Calculated results with some random noise added

4H-SiC, complex of As on the Si site and a H interstitial by approximate HSE06 => distance of the +2/0 level below the conduction band 2.01 eV
α-Al2O3, Hf-on-Al substitution and the C-on-Al substitution on neighbouring sites by approximate HSE06 (remark: C_Al–Hf_Al(0) has rearranged away from the named sites) => transition level below conduction band (+2/0) 3.84 eV